Compound	Symmetry	System	Theory	Remark	Result
Ca4AsNS	I4mm	at 300 K	ML-r²SCAN	-	isotopically pure lattice thermal conductivity 2.19 W/(m K)
crystalline W3YC4/amorphous ZrO2 stack, with 4.5 O/nm² at the interface	-	-	ML-r²SCAN	a learned potential made the glass; this method failed a lab check	effective work function 3.81 eV
tetragonal TaSiTe	No. 129	-	ML-PBEsol + SOC	-	phonon-limited resistivity at 300 K 26.4 μΩ cm
3C-SiC–amorphous Hf0.8In0.2O1.9 interface	-	-	ML-r²SCAN with hybrid band edges	a learned potential made the glass; this method failed a lab check	electron barrier 1.49 eV
Ta3Au/ZnO(10-10)	-	-	ML-r²SCAN with HSE06 band edges	this method failed a lab check	electron barrier -0.22 eV
crystalline Mo3Ga on amorphous HfO2	-	-	ML-r²SCAN	a learned potential made the glass	unrelaxed work of separation 2.11 J/m²
monoclinic K2SrPH	No. 11	-	ML-r²SCAN	-	hole mass 4.4 m_e
tetragonal La8Ga2As4Se4S5	No. 111	-	ML-r²SCAN+D4	-	formation energy -1.97 eV per atom